Surrogate-model predictions

Crystal  Theory  Remark  Work of separation [J/m²]
tetragonal ZnGa2Te4(100)/layered hexagonal MgMoN2(10-12)  ML-estimated r²SCAN+rVV10  -  0.86
cubic InP(110)/tetragonal AgAlSe2(101)  ML-estimated r²SCAN+rVV10  -  0.54
Pnma HfSi(210) on P-3m1 Ti2O(0001)  ML-estimated r²SCAN+rVV10  -  3.66
monoclinic ZrTe3(10-1)/face-centered cubic Au(100)  ML-estimated r²SCAN+rVV10  -  1.2
orthorhombic BaB2Se6(001)/SiO2(100) [P41212]  ML-estimated r²SCAN+rVV10  -  0.97
body-centered cubic Nb(111)/ζ-Fe2N-type W2C(010)  ML-estimated r²SCAN+rVV10  -  5.78
rhombohedral MoB2(10-14)/trigonal Mg3Sb2(0001)  ML-estimated r²SCAN+rVV10  this method failed a lab check: work of separation  1.64
I41md NbAs(001) on R-3m PdCoO2(0001)  ML-estimated r²SCAN+rVV10  -  5.69
hexagonal Co(10-11)/cubic LiI(100)  ML-estimated r²SCAN+rVV10  this method failed a lab check: work of separation  0.64
rhombohedral Al2O3(0001)/tetragonal BaSe3(100)  ML-estimated r²SCAN+rVV10  -  0.82
orthorhombic Ge2ON2(110)/trigonal Cs2PtC2(10-10)  ML-estimated r²SCAN+rVV10  -  1.15
CrSi2-type NbGe2(10-10)/tetragonal Nb5Se4(100)  ML-estimated r²SCAN+rVV10  -  1.28
tetragonal V3B2(201)/orthorhombic MgB7(010)  ML-estimated r²SCAN+rVV10  this method failed a lab check: work of separation  3.38
cubic ScPtSb(100)/hexagonal CdSe(10-10)  ML-estimated r²SCAN+rVV10  -  0.97
Fm-3m Al(111) on R-3c IrF3(10-14)  ML-estimated r²SCAN+rVV10  this method failed a lab check: work of separation  3.73
R-3m Y2C(0001) on F-43m ZnTe(110)  ML-estimated r²SCAN+rVV10  this method failed a lab check: work of separation  1.67
cubic AgSbF6(110)/cubic CdTe(110)  ML-estimated r²SCAN+rVV10  -  0.58
Ru(0001) bonded to RhSi(110)  ML-estimated r²SCAN+rVV10  this method has passed no lab check, and failed one on pairs that react  4.09
cubic Fe(100)/orthorhombic Y3Ge4(001)  ML-estimated r²SCAN+rVV10  -  2.9
Pm-3m ScRh3(100) on Fm-3m HfO2(110)  ML-estimated r²SCAN+rVV10  this method failed a lab check: work of separation  1.91
cubic Laves phase YPt2(110)/tetragonal CuInS2(110)  ML-estimated r²SCAN+rVV10  this method failed a lab check: work of separation  1.9
Fm-3m KBr(100) on F-43m NdPdBi(110)  ML-estimated r²SCAN+rVV10  -  0.47
cubic MgTe2(100)/B1 CdO(100)  ML-estimated r²SCAN+rVV10  -  0.43
orthorhombic Ba2ZnBi2(011)/orthorhombic ZnCl2(010)  ML-estimated r²SCAN+rVV10  -  0.92
Pmmn CuTe(001) on I4/mmm Ca4Bi2O(001)  ML-estimated r²SCAN+rVV10  this method failed a lab check: work of separation  0.57
I41/amd Sn(100) on P-6m2 MoC(10-10)  ML-estimated r²SCAN+rVV10  -  2
cubic Li2AgSb(100)/cubic RbCl(100)  ML-estimated r²SCAN+rVV10  -  0.49
TiAl(101) bonded to TiB(210)  ML-estimated r²SCAN+rVV10  this method has passed no lab check, and failed one on pairs that react  4.02
Fm-3m ScS(100) on C2/m CoGe(100)  ML-estimated r²SCAN+rVV10  -  1.76
monoclinic ZrSe3(001)/tetragonal BaO2(001)  ML-estimated r²SCAN+rVV10  -  0.4
Co(0001) on Ca-ended CaTiO3(010) (orthorhombic perovskite structure)  ML-estimated r²SCAN+rVV10  this method failed a lab check: a work of adhesion's change between two substrates  1.17
orthorhombic YGe(001)/hexagonal Zr(0001)  ML-estimated r²SCAN+rVV10  -  2.65